Ge0.25Si0.75/Ge0.46875Si0.53125 (substrate: In0.125Ga0.875As(110)) was studied in ML-HSE06 + spin-orbit coupling (remark: this method failed a lab check), where its E_v(Si0.75Ge0.25) - E_v(Si0.53125Ge0.46875) equals -0.11 eV.
Within ML-HSE06, amorphous Sb79Sc21 oxide (remark: a learned potential made the glass) is found to have an estimated E_g (with band tails) of 3.69 eV.
Within ML-r2SCAN, a neutral Ni vacancy in Ni [Im-3m] (Ni-rich) is found to have a defect formation enthalpy ΔH_f of 1.53 eV.
Within ML-r2SCAN, HTcO4 [Cc] is found to have an optical dielectric constant of 3.13.
The (001) surface of Ca7Co8N8 [P-4m2] was studied in ML-r2SCAN, where its surface energy γ equals 1.19 J m-2.
Within ML-r2SCAN+rVV10 with HSE06 band edges, an orthorhombic Co2Si(001) contact on orthorhombic LiC(101) (remark: this method failed a lab check) is found to have a barrier height Φ_Bn of 1.03 eV.
Ag4P2O7(110) [C2/c] (from the bulk band edges) was studied in ML-HSE06, where its IP equals 6.71 eV.
Within ML-r2SCAN, from the Fermi surface, Ti9Ge7 [I-42m] is found to have an average Drude plasma frequency of 1.82 eV.
Within an ML model of a dielectric-dependent hybrid + spin-orbit coupling, β-AlGaO3/β-AlGa0.75In0.25O3 (substrate: β-LuInO3(010)) (remark: this method failed a lab check) is found to have an E_c(β-AlIn0.25Ga0.75O3) - E_c(β-AlGaO3) of -0.34 eV.
ordered Sn0.5Ge0.5Se [P21/c] (temperature: 300) was studied in ML-r2SCAN+rVV10, where its average lattice thermal conductivity κ_L at 300 K without isotope scattering (Boltzmann transport equation, r2SCAN) equals 1.71 W/(m·K).
MgIn7GaO14(100) [I-4m2] (from the bulk band edges) was studied in ML-r2SCAN, where its IP equals 6.26 eV.
Within ML-HSE06+D3, Mg2Be2As2S [R-3m] is found to have an estimated band gap of 1.75 eV.
amorphous Zr59Hf29Ti12 oxide was studied in ML-r2SCAN with HSE06's shift (remark: a learned potential made the glass; this method failed a lab check), where its estimated Tauc bandgap E_g equals 4.48 eV.
Within ML-HSE06 + spin-orbit coupling, Ga0.5In0.5As/Al0.3125In0.6875As (substrate: InAs(001)) (remark: this method failed a lab check) is found to have an E_v(In0.5Ga0.5As) - E_v(In0.6875Al0.3125As) of 0.22 eV.
LaScO3/AgNbO3 (substrate: Ba0.5Sr0.5TiO3(001)) was studied in an ML model of a dielectric-dependent hybrid + spin-orbit coupling (remark: this method failed a lab check), where its E_v(LaScO3) - E_v(AgNbO3) equals -0.83 eV.
Within ML-HSE06, BaCrF5 [C2/c] is found to have an optical dielectric constant of 2.16.
Within ML-r2SCAN, TiZr2Mg3B3 [Pm] is found to have an estimated band gap of 0.00 eV.
amorphous Al2O3 covered by NiRe, with 7 interfacial O atoms per nm² was studied in ML-r2SCAN (remark: a learned potential made the glass; this method failed a lab check), where its effective workfunction Φ_eff equals 5.49 eV.
CaOsI6 [C2/c] was studied in ML-HSE06, where its estimated band gap equals 1.11 eV.
Within ML-HSE06 + spin-orbit coupling, Ga0.625Al0.375Sb/Ga0.875Al0.125Sb (substrate: InP(001)) (remark: this method failed a lab check) is found to have an E_v(Al0.375Ga0.625Sb) - E_v(Al0.125Ga0.875Sb) of -0.10 eV.
Within ML-r2SCAN, amorphous Si-Y-Ta-O-N (cation ratio Si:Y:Ta = 43:38:19, N/(N+O) = 0.39) (remark: a learned potential made the glass) is found to have a static k value of 15.0.
Within ML-RPBE, LaCoAl(011) [Imma] is found to have a ΔE_NH* (RPBE) of -0.73 eV.
a post-perovskite CaPtO3(001)/orthorhombic SrHfO3(001) junction was studied in ML-r2SCAN+rVV10 (remark: this method failed a lab check), where its ideal work of separation equals 1.97 J m-2.
GdZrO4 [Cc] was studied in ML-HSE06, where its estimated band gap equals 5.10 eV.
Ba4Zn3Ga9Pd3Rh [Pm-3m] was studied in ML-r2SCAN, where its enthalpy of formation equals -0.53 eV atom⁻¹.
amorphous HfSiO4 covered by TaN was studied in ML-r2SCAN (remark: a learned potential made the glass; this method failed a lab check), where its effective workfunction Φ_eff equals 4.20 eV.
C11H11CdNO5 [P-1] was studied in ML-HSE06, where its optical dielectric constant equals 2.83.
RhNbF8(12-32) [R-3m] (from the bulk band edges) was studied in ML-HSE06, where its IP equals 9.74 eV.
Within ML-r2SCAN+rVV10 with HSE06 band edges, an orthorhombic ScSi(010) contact on SiO2(101) (I-42d) (remark: this method failed a lab check) is found to have a barrier height Φ_Bn of 2.61 eV.
Within ML-r2SCAN+rVV10 with HSE06 band edges, the Al_Mg defect in ordered Mg0.25Cd0.75Se [P-43m] (remark: further charges may be stable) is found to have an ε(+/0) − E_v of 2.03 eV.
CoPt [R-3m] was studied in ML-PBEsol, where its resistivity ρ at 300 K equals 4.44 μΩ cm.
a tetragonal PaAs2(001)/cubic GaN(100) junction was studied in ML-r2SCAN+rVV10 (remark: this method failed a lab check), where its ideal work of separation equals 3.14 J m-2.